Estimated by a model fitted to DFT

According to surrogate HSE06, a complex of C substituting for O and a K atom at an interstitial site in monoclinic HfO2 has a binding energy for C_O(+6) + K_i(+1) → C_O–K_i(+7) of -0.98 eV.
According to estimated HSE06, Hf at a site normally held by B as a nearest neighbour of substitutional Nb on the B site in h-BN has a pair binding energy (Hf_B(+1) + Nb_B(0) → Hf_B–Nb_B(+1)) of 0.98 eV.
At the ML-HSE06 level, P at a Si site beside F replacing a Si atom in 3C-SiC shows a binding energy in the neutral charge state of 1.43 eV.
According to estimated HSE06, the first-neighbour pair formed by the Be interstitial and a single B atom replacing Si in β-Si3N4 has a binding energy (positive if they attract) (B_Si(-1) + Be_i(+2) → B_Si–Be_i(+1)) of 2.41 eV.
At the ML-estimated HSE06 level, silver at a gallium site next to substitutional hafnium on the gallium sublattice in wurtzite GaN shows a binding energy for all-neutral constituents of 2.94 eV.
According to surrogate HSE06, a Be atom at an interstitial site next to a K atom at an interstitial site in α-Al2O3 has a complex binding energy, Be_i(0) + K_i(+1) → Be_i–K_i(+1) of 0.51 eV.
According to estimated HSE06, a complex of a Fe_In substitution and interstitial O in bixbyite In2O3 has a binding energy with the Fermi level at mid-gap of 0.39 eV.
According to estimated HSE06, the 1NN complex of one Se atom in place of a host As atom with the O_i defect in zinc-blende GaAs has an energy released by the reaction Se_As(+1) + O_i(0) → Se_As–O_i(+1) of 0.11 eV.